Estimates, from a fitted model

ML-estimated highest phonon frequency [cm⁻¹]
As10Ge5Sn2Zn is 290
CLiNTe is 2200
AsKS3 is 450
O4SbTm (space group I41/amd, #141) is 810
AgPrTe2 is 150
K2PdN2 is 1100
CaGeP2 is 410
C2DyLuSiTi is 680